## Ag(001)/NaCl(110) (rock salt structure) interface
ML-r2SCAN+rVV10 with HSE06 band edges results
n-type SBH: 2.6 eV

## Ti$_{5}$P$_{3}$(0001) surface [P6$_{3}$/mcm, No. 193]
ML-RPBE results
RPBE adsorption energy of OH: -2.3 eV

## ZrO$_{2}$ covered by BeY
ML-DFT (r2SCAN) results
remark: a learned potential made the glass
ideal work of separation with unrelaxed surfaces: 4.1 J/m²

## Zr$_{11}$WC$_{12}$(001) surface [C2/m, No. 12]
ML-RPBE results
E$_{ads}$(N) from RPBE: -0.4 eV

## Cs$_{2}$NaBiO$_{3}$(11$\bar{1}$) surface [P2$_{1}$/m, No. 11]
ML-DFT (r2SCAN) results
surface formation energy: 0.2 J/m²

## HfS [P63/mmc], (10-10) surface
ML-DFT (r2SCAN) results
electron work function: 3.7 eV

## La$_{6}$AlGe$_{2}$(001) surface [Immm, No. 71]
ML-DFT (r2SCAN) results
electron work function: 2.7 eV

## Mo [Im$\bar{3}$m, No. 229], dilute solid solution of zirconium
ML-DFT (r2SCAN) results
heat of solution with respect to the pure elemental solute: -0.2 eV

## BZT (Ba$_{3}$ZnTa$_{2}$O$_{9}$), Ta self-interstitial, in the growth that favours it most
ML-r2SCAN with HSE06 band edges results
remark: further charges may be stable
formation energy with the Fermi level at midgap: 0.8 eV

## amorphous Al51As49 oxide
ML-DFT (r2SCAN) results
remark: a learned potential made the glass
dielectric constant κ (static): 8

## ThGeO$_{4}$ [I$\bar{4}$, No. 82]
ML-DFT (r2SCAN) results
estimated VBM–CBM gap: 4.9 eV

## Mg6AgPd10Au [P63/mcm], (10-10) surface
ML-DFT (r2SCAN) results
electron work function: 4.2 eV

## Ba3Ca2O5 [P-3m1]
ML-hybrid DFT (HSE06) results
electronic part of the relative permittivity (ε$_{el}$): 3.6

## CaCuIn$_{3}$(001) surface [Pnma, No. 62]
ML-RPBE results
E$_{ads}$(H) from RPBE: 0.0 eV

## MgSb$_{2}$O$_{6}$ [P$\bar{3}$1m, No. 162], at 300 K
ML-DFT (r2SCAN) results
phonon thermal conductivity of the isotopically pure crystal: 13 W m⁻¹ K⁻¹

## TaCu$_{2}$Au$_{15}$In$_{2}$(110) surface [C2/m, No. 12]
ML-DFT (r2SCAN) results
r2SCAN-calculated sulfur adsorption energy ΔE_S: -1.2 eV

## FeCu$_{3}$Al$_{4}$ [P4/mmm, No. 123], neutral Cu-site vacancy, Cu-rich
ML-DFT (r2SCAN) results
E$_{form}$: 0.3 eV

## In$_{0.1875}$Al$_{0.125}$Ga$_{0.6875}$As–ZnSSe (Se content 81.25%) heterointerface grown on ZnSe(110)
ML-HSE06 + SOC results
remark: this method failed a lab check
electron barrier from the first layer into the second layer: 0.0 eV

## Li–Hf–Nb–Si–O glass (20.1 at.% Li, 10.9 at.% Hf, 9.2 at.% Nb, 1.7 at.% Si and 58.2 at.% O)
ML-r2SCAN+rVV10 results
remark: a learned potential made the glass
mass density: 5.5 g cm⁻³

## ordered Cd$_{0.8}$Zn$_{0.2}$S(100) surface [Cmc2$_{1}$, No. 36], from the bulk band edges
ML-DFT (r2SCAN) results
ionization energy: 6.3 eV

## LaGa$_{0.75}$Sc$_{0.25}$O$_{3}$–AgTa$_{0.5}$Nb$_{0.5}$O$_{3}$ heterointerface grown on LSAT(001)
an ML model of a dielectric-dependent hybrid + SOC results
remark: this method failed a lab check
hole barrier from the first layer into the second layer: -1.0 eV

## Mg2ZrSn(MoO4)6 [R3]
ML-r2SCANh results
estimated VBM–CBM gap: 4.8 eV

## β-Al$_{0.25}$In$_{0.5}$Ga$_{1.25}$O$_{3}$–β-(In$_{0.125}$Ga$_{0.875}$)$_{2}$O$_{3}$ heterointerface grown on β-Ga$_{2}$O$_{3}$($\bar{2}$01)
an ML model of a dielectric-dependent hybrid + SOC results
remark: this method failed a lab check
hole barrier from the first layer into the second layer: 0.2 eV

## ZnNiHgF$_{6}$(10$\bar{1}$2) surface [P$\bar{3}$1c, No. 163], from the bulk band edges
ML-r2SCAN+U results
ionization energy: 8.0 eV